| Crystal | Symmetry | Case | Method | Remark | Result |
|---|---|---|---|---|---|
| YCr2CP2 | P4/mmm, #123 | - | ML-DFT-PBEsol | - | enthalpy of formation -0.67 eV atom⁻¹ |
| BaGe7N10 | P-6c2, #188 | - | ML-DFT-r2SCAN | - | εs 13.1 |
| interface between LaSb and amorphous ZrO2, with 7 O/nm² at the interface | - | - | ML-DFT-r2SCAN | a learned potential made the glass | work of separation W_sep without relaxation 3.15 J m⁻² |
| Ca12Y5Ti4Ag3C6N6 | Amm2, #38 | - | ML-DFT-r2SCAN | - | shear modulus 43.3 GPa |
| BaB2Se4 | Cccm, #66 | substitutional H on the Se site (H_Se) | ML-r2SCAN+rVV10 with HSE06 band edges | further charges may be stable | (0/+) defect level above the top of the valence band 1.45 eV |
| PbCu3Ir4O12 | Im-3 | neutral Ir vacancy, Ir-rich | ML-DFT-r2SCAN | - | E_f 1.31 eV |
| Ba8V6Br3O31 | P4/mmm, #123 | - | ML-DFT-r2SCAN | without LO-TO splitting | top zone-centre optical mode 962 cm-1 |
| Ca4TeSe2S | C2, #5 | - | ML-r2SCAN+rVV10 | - | direction-averaged phonon thermal conductivity of the isotopically pure crystal at 300 K from the Boltzmann transport equation with r2SCAN 4.6 W/(m·K) |
| La2Lu4Al3B3 | Pnnm | (100) surface | ML-DFT-r2SCAN | - | E_vac − EF 3.15 eV |
| GaAs/AlP0.8125Sb0.1875 on AlAs0.875Sb0.125(001) | - | - | ML-HSE06 + spin-orbit coupling | this method failed a lab check | conduction band offset (AlP0.8125Sb0.1875 relative to GaAs) -0.12 eV |
| amorphous Ge25Si8As67 | - | - | ML-r2SCAN+D3 | a learned potential made the glass | ΔE_form -0.07 eV atom⁻¹ |
| ScNi2Zn | I4/mmm | (001) surface | an ML model of the study of adsorption in HSE06 (starting from r2SCAN+rVV10's structures) | - | HSE06 adsorption energy of CO -2.17 eV |
| LaPdSn | P-62m | - | ML-DFT-PBEsol | - | bulk modulus B 92 GPa |
| KZnSbO4 | I-4, #82 | - | ML-DFT-r2SCAN | - | shear modulus 12.9 GPa |
| Ir | Fm-3m | dilute Fe solute | ML-DFT-r2SCAN | - | dissolution energy from the elemental solute -0.38 eV |
| In0.0625Al0.9375As0.5P0.5/AlGaAs (Al content 31.25%) heterostructure on GaSb(001) | - | - | ML-HSE06 + spin-orbit coupling | this method failed a lab check | valence band offset (In0.0625Al0.9375As0.5P0.5 relative to Al0.3125Ga0.6875As) -0.42 eV |